Wherever a method is named below, the value is a machine-learned estimate of what it would give, not a calculation or measurement. Some random noise has been added.

In the case of Bi(0001) deposited over nitrogen at 9.7 atoms per nm² on molybdenum disilicide-type MoSi2(101) (remark: not checked against measurements), the relaxed work of separation (impurity left on the energetically preferred surface) from estimated r2SCAN is about 0.3 J/m².
The predicted relaxed work of separation (cost per unit area of detaching the film, with the impurity on the more favourable face) for the Au(001)/CrB-type TaB(101) interface after the addition of fluorine at 1/3 monolayer coverage (remark: this method has passed no lab check, and failed one on pairs that react), using estimated r2SCAN+rVV10, is 2.0 J/m².
Q: What is the estimated HSE06 stepwise interstitial binding energy for the O_i defect trapped by a vacancy whose nearest neighbours include four Be in Ge (remark: all defects neutral)? A: about 4.0 eV.
The estimated r2SCAN result for the minimum segregation energy (interface minus semiconductor interior, at the most favourable site) of the hafnium interstitial at the Si(110) face beneath a layer of TiAl (L10) (remark: an idealized interface) is -4.2 eV.
Our estimated r2SCAN estimate of the segregation energy for interstitial chromium at the plane of contact between Cd (hcp) and Ge(001) (remark: an idealized interface) is -1.45 eV.
Q: What is the estimated r2SCAN segregation energy (negative when the best interface site is more stable than a site inside the semiconductor) for an extra lithium atom between lattice sites at the plane of contact between VSi2 and Si(110) (remark: an idealized interface)? A: -0.8 eV.
System: an interstitial scandium atom held at a cluster of two Zn substituted next to a vacancy in Si-I; functional: estimated HSE06; trap binding energy (last interstitial only, all species neutral, positive if trapped): about 2.92 eV.
Estimated r2SCAN | CaGe (CrB type) on Si(001) with one tellurium atom in place of a host Si atom at the interface (remark: an idealized interface) | segregation energy per dopant atom | about -2.75 eV
For the relaxed work of separation (cost per unit area of detaching the film, with the impurity on the more favourable face) of Pb(001) deposited over 13.4 atoms/nm² of sulfur on calcium hexaboride-type LaB6(111) (remark: not checked against measurements), estimated r2SCAN yields 0.54 J/m².
